1. chromium iron tungsten oxide (CrFe₂W₃O₁₂) in #88: ML-r2SCAN+U hole effective mass m_p* 12.3 mₑ
2. lithium lanthanum cerium fluoride (Li₂LaCeF₈) in #82: ML-r2SCAN+U hole effective mass m_p* 48 mₑ
3. zinc manganese fluoride (Zn₃MnF₈) in #166: ML-r2SCAN+U+rVV10 hole effective mass m_p* 7.2 mₑ
4. MgCd3Ga8Te12Se4 in Cc: ML-HSE06 with spin-orbit coupling where it matters, averaged at 300 K, over all directions ⟨m_h*⟩ (HSE06) 0.67 mₑ
5. magnesium manganese bromide (Mg₃MnBr₈) in #166: ML-r2SCAN+U+rVV10 hole effective mass m_p* 2.10 mₑ
6. potassium calcium lanthanum chloride (KCaLaCl₆) in #160: ML-r2SCAN+rVV10 hole effective mass m_p* 5.6 mₑ
7. cesium lithium lead oxide (Cs₂Li₁₄Pb₃O₁₄) in #71: ML-r2SCAN meta-GGA hole effective mass m_p* 3.7 mₑ
8. cesium potassium strontium bromide (CsK₂SrBr₅) in #71: ML-r2SCAN+rVV10 hole effective mass m_p* 2.73 mₑ
9. CuMg14ZnO16 in P4/mmm: ML-r2SCAN meta-GGA hole effective mass m_p* 3.8 mₑ
10. Ca3ZnCoO6 in Cmcm: ML-r2SCAN+U hole effective mass m_p* 2.71 mₑ
11. InNi₆BO₉ in #182: ML-r2SCAN+U hole effective mass m_p* 4.1 mₑ
12. Ba₆As₃P in #14: ML-r2SCAN+rVV10 hole effective mass m_p* 3.11 mₑ